Surrogate-model predictions (not calculations):

Calculations on K₂MgP₄O₁₂ [I-4] with ML-r2SCAN (remark: without LO-TO splitting) yield a highest Γ-point phonon frequency of 1262 cm⁻¹.

With ML-r2SCAN, we obtain for ScRuN (scandium ruthenium nitride) [F-43m] an incompressibility of 215 GPa.

With ML-r2SCAN+rVV10, we obtain for bilayer CaFe2N2H10 (remark: this method failed a lab check) a separation energy per unit area of 0.460 J m⁻².

Calculations on the (0001) surface of BaCaMg₂Au₄ intermetallic [R-3m] with ML-r2SCAN yield a WF of 1.98 eV.

With an ML model of a dielectric-dependent hybrid + spin-orbit coupling, we obtain for the β-Al₀.₂₅In₀.₂₅Ga₁.₅O₃/β-In₀.₅Al₁.₅O₃ heterojunction on a (010) β-Al₀.₂₅In₀.₅Ga₁.₂₅O₃ substrate (remark: this method failed a lab check) a VBM of β-Al₀.₂₅In₀.₂₅Ga₁.₅O₃ relative to β-Al₁.₅In₀.₅O₃ of 0.28 eV.

With ML-r2SCAN, we obtain for InSi3 on amorphous SiO2 (remark: a learned potential made the glass; this method failed a lab check) a metal gate effective work function of 4.09 eV.

Calculations on RbZr₂Cr₉Pd intermetallic [P6₃/mmc] with ML-r2SCAN yield an intraband plasma frequency of 1.78 eV.

Calculations on In0.25Ga0.75Sb/In0.6875Al0.125Ga0.1875As on InP(001) with ML-HSE06 + spin-orbit coupling (remark: this method failed a lab check) yield a VBM of In₀.₂₅Ga₀.₇₅Sb relative to In₀.₆₈₇₅Al₀.₁₂₅Ga₀.₁₈₇₅As of 0.98 eV.

With ML-r2SCAN, we obtain for Ca₉Mg₂ZnGe₆ (calcium magnesium zinc germanide) [Pnma] an intraband plasma frequency of 0.85 eV.

With ML-r2SCAN, we obtain for ScCr₂B₆ (scandium chromium boride) [Immm] a shear modulus of 199 GPa.

With ML-r2SCAN, we obtain for a Ga₃Hf gate on amorphous ZrO₂ (remark: a learned potential made the glass) an unrelaxed W_ad of 1.28 J m⁻².

With ML-r2SCAN, we obtain for SrGa2O4 [P21/c] a lattice contribution to the thermal conductivity at 300 K (directional average, single isotope per element, r2SCAN + BTE) of 1.65 W/(m K).

Calculations on the (110) surface of CdNiN [I41md] with ML-r2SCAN yield a CH₃ adsorption energy (r2SCAN) of 0.28 eV.

With ML-RPBE, we obtain for the (310) surface of Ta4Rh7As6 [Im-3m] a ΔE_CO* (RPBE) of -1.43 eV.

With ML-r2SCAN+rVV10 with HSE06 band edges, we obtain for a film of hexagonal Cr₂AlC (0001) on orthorhombic CuSbS₂ (001) (remark: this method failed a lab check) an n-type Schottky barrier height of 0.66 eV.

With ML-r2SCAN+D3, we obtain for non-crystalline Ga₅₀Ge₂₂Se₁₉Te₉ (remark: a learned potential made the glass) an estimated E_g (without band tails) of 1.51 eV.